Pt(001) on Al-ended Ti2AlN(0001) (211 MAX structure) by ML-r2SCAN+rVV10 => equilibrium interfacial distance d_0 1.85 Å
V(110) deposited on antifluorite-type Na2O(111) by ML-r2SCAN+rVV10 => equilibrium interfacial distance d_0 2.93 Å
TiN(001) deposited on aluminium diboride-type ScB2(10−11) by ML-r2SCAN+rVV10 => equilibrium interfacial distance d_0 2.11 Å
Cd(0001) deposited on fluorite-type SrF2(111) by ML-r2SCAN+rVV10 => equilibrium interfacial distance d_0 2.89 Å